{"compound": "monoclinic Li2NaNd3O24Se6", "space_group": "C2/m", "system": "missing sodium atom (VNa)", "method": "ML-r²SCAN with HSE06 band edges", "remark": "further charges may be stable; 4f levels left out", "trap level Et − Ev (0/1−) [eV]": 1.51}
{"compound": "monoclinic Bi11O48Sc12Ta", "space_group": "C2", "method": "ML-r²SCAN", "ΔEf [eV per atom]": -2.26}
{"compound": "orthorhombic Cs2GeMgTe4", "space_group": "Fddd", "method": "ML-r²SCAN+rVV10", "ΔEf [eV per atom]": -0.86}
{"compound": "crystalline Zr3MoC4 on top of Al2O3", "method": "ML-r²SCAN", "remark": "a learned potential made the glass", "unrelaxed work of adhesion [J/m^2]": 1.41}